Al2Re2O9 (Cmc21), (110) surface
functional: ML-RPBE
RPBE-calculated hydrogen adsorption energy ΔE_H*: -0.56 eV

Ga11H10O5 (P21)
functional: ML-r2SCAN+rVV10
ΔHf: -0.66 eV per atom